These calculated values have been blurred a little, so none is exact

| formula | case | method | remark | result |
|---|---|---|---|---|
| m-HfO2 | strontium on the hafnium site beside lanthanum in place of one hafnium atom | approximate HSE06 | the host may rearrange around La_Hf–Sr_Hf(-1); the host may rearrange around Sr_Hf(0) | binding energy (attraction positive) for La_Hf(-1) + Sr_Hf(0) → La_Hf–Sr_Hf(-1) 0.71 eV |
| c-BN | substitutional C on the B site as a nearest neighbour of one S atom in place of a host N atom | approximate HSE06 | C_B–S_N(0) can rearrange into a lower defect; C_B–S_N can rearrange into a lower defect | binding energy of the pair in charge state 0 1.52 eV |